Estimates only: a machine-learned model predicted what each named method would give, and no value below is a calculation or measurement. Some random noise has been added.

For a system consisting of a Ca_Si-Ga_Si pair in diamond cubic elemental silicon, the ML-hybrid DFT (HSE06) association energy (positive = bound) for neutral defects is about 0.6 eV.
Here the trap binding energy (last interstitial only, all species neutral, positive if trapped) for the vacancy-centred Sn2V cluster in diamond cubic elemental silicon with an interstitial C atom attached is given by ML-hybrid DFT (HSE06) as 4.8 eV.
Property: binding energy (positive if they attract) (between neutral defects); system: chromium incorporated on the silicon sublattice adjacent to the aluminum interstitial in zinc blende Si0.5Ge0.5 (F-43m, No. 216, long-range-ordered alloy); ML-hybrid DFT (HSE06) value: 2.7 eV.
The binding energy (positive if they attract) (between neutral defects) obtained with ML-hybrid DFT (HSE06) for tungsten substituting for silicon adjacent to an interstitial fluorine atom (W_Si–F_i) in zinc-blende Si0.5Ge0.5 (ordered alloy structure) is about 1.66 eV.
For a Cl–Nb defect pair (Cl<sub>Si</sub>–Nb<sub>i</sub>) in Si, the ML-hybrid DFT (HSE06) association energy (energy released on pairing) for neutral defects is 2.16 eV.
Estimated binding energy (positive if they attract) (between neutral defects) for Cr on Si's site next to Hf on Si's site in diamond cubic Si (Fd-3m) (ML-hybrid DFT (HSE06)): 1.89 eV.
Q: What is the ML-hybrid DFT (HSE06) pairing energy (neutral pair from neutral constituents, energy released on pairing) for F on Si's site next to interstitial Fe in diamond cubic Si (Fd-3m)? A: about 2.7 eV.
[ML-hybrid DFT (HSE06)] The interstitial binding energy (relative to the existing neutral cluster and a distant neutral interstitial, positive if bound) for the complex formed when one B atom in an interstitial position joins a vacancy whose nearest neighbours include one C in diamond cubic Si (Fd-3m) is 6.28 eV.
At the ML-hybrid DFT (HSE06) level, the binding energy (positive if they attract) (between neutral defects) for vanadium on Si's site next to interstitial Pd in zinc-blende SiGe (F-43m, an ordered alloy) is about 0.91 eV.
Within the ML-hybrid DFT (HSE06) approximation, the binding energy (positive if they attract) (between neutral defects) for the F-Cu pair (F_{Ge}–Cu_{Ge}) in zinc-blende SiGe (chemically ordered alloy) takes the value 1.6 eV.
